Learned estimates of DFT results for real and hypothetical materials (not simulated directly)

With ML-DFT-r2SCAN, we obtain for the (001) face of Cu(IO3)2 (copper(II) iodate) (space group P21, no. 4) (from the bulk band edges) an ionization energy of 6.42 eV.

Calculations on the ordered ZnTe0.5Se0.5 (010) surface (space group Cm, no. 8) (from the bulk band edges) with ML-DFT-HSE06 yield an ionization energy of 5.76 eV.

Calculations on the Mg(CH5N3)6(BH4)2 (10-10) surface (space group R-3, no. 148) (from the bulk band edges) with ML-r²SCAN+rVV10 yield an ionization energy of 5.76 eV.

With ML-DFT-HSE06, we obtain for the Al2 Cr1 N6 W1 (110) surface (space group C2/c, no. 15) (from the bulk band edges) an ionization energy of 6.44 eV.

Calculations on the N2 O4 Zn1 (001) surface (space group P21/c, no. 14) (from the bulk band edges) with ML-DFT-r2SCAN yield an ionization energy of 7.44 eV.

Calculations on the (001) surface of KPbBr3 (space group Pnma) (from the bulk band edges) with ML-DFT-HSE06 yield an ionization energy of 6.72 eV.

Calculations on the Li1 Sr1 Te3 Y1 (001) surface (space group Cmcm, no. 63) (from the bulk band edges) with ML-DFT-HSE06 yield an ionization energy of 5.16 eV.

Calculations on the Mo1 O33 Ta12 (10-1) surface (space group C2, no. 5) (from the bulk band edges) with ML-r²SCAN+rVV10 yield an ionization energy of 6.98 eV.

With ML-DFT-r2SCAN, we obtain for the Ca1 F1 P1 Zn1 (001) surface (space group P4/nmm, no. 129) (from the bulk band edges) an ionization energy of 4.01 eV.

With ML-DFT-HSE06, we obtain for the (131) face of ScNbO4 (scandium niobate) (space group C2/m, no. 12) (from the bulk band edges) an ionization energy of 8.14 eV.

Calculations on the Bi1 Ce3 Sb2 Se10 (100) surface (space group C2/m, no. 12) (from the bulk band edges) with ML-r²SCAN+rVV10 yield an ionization energy of 4.82 eV.

Calculations on the (001) face of CsCuBr3 (cesium copper tribromide) (space group C2221, no. 20) (from the bulk band edges) with ML-r²SCAN+rVV10 yield an ionization energy of 6.25 eV.

With ML-DFT-r2SCAN, we obtain for the B1 Ga3 N4 (010) surface (space group Cm, no. 8) (from the bulk band edges) an ionization energy of 5.58 eV.

With ML-DFT-HSE06, we obtain for the Bi1 Se6 Y3 (010) surface (space group Cmc21, no. 36) (from the bulk band edges) an ionization energy of 6.42 eV.

With ML-DFT-HSE06, we obtain for the (01-1) face of MgWO4 (magnesium tungstate) (space group P-1, no. 2) (from the bulk band edges) an ionization energy of 8.77 eV.

With ML-r²SCAN+rVV10, we obtain for the (331) face of K2PtBr6 (potassium hexabromoplatinate) (space group Fm-3m, no. 225) (from the bulk band edges) an ionization energy of 6.72 eV.

Calculations on the (111) surface of K8BiAs7H16N16 (space group P-1) (from the bulk band edges) with ML-DFT-r2SCAN yield an ionization energy of 3.96 eV.

With ML-DFT-r2SCAN, we obtain for the Ga4 O7 Sr1 (103) surface (space group Pmn21, no. 31) (from the bulk band edges) an ionization energy of 7.46 eV.

With ML-r²SCAN+U, we obtain for the (211) surface of InPO4 (space group Pnnm) (from the bulk band edges) an ionization energy of 8.60 eV.

With ML-DFT-r2SCAN, we obtain for the (11-20) face of KNO3 (potassium nitrate) (space group R3m, no. 160) (from the bulk band edges) an ionization energy of 6.60 eV.

Calculations on the Cs1 S3 Sm1 Zn1 (001) surface (space group Cmcm, no. 63) (from the bulk band edges) with ML-r²SCAN+rVV10 (remark: 4f levels left out) yield an ionization energy of 5.28 eV.

With ML-DFT-r2SCAN, we obtain for the Hf1 N4 Ti2 (13-1) surface (space group C2/c, no. 15) (from the bulk band edges) an ionization energy of 5.27 eV.

Calculations on the (100) surface of TlGaTe2 (space group I4/mcm) (from the bulk band edges) with ML-DFT-HSE06 yield an ionization energy of 5.51 eV.

With ML-DFT-HSE06, we obtain for the (221) face of KNiF3 (potassium nickel trifluoride) (space group Pm-3m, no. 221) (from the bulk band edges) an ionization energy of 8.28 eV.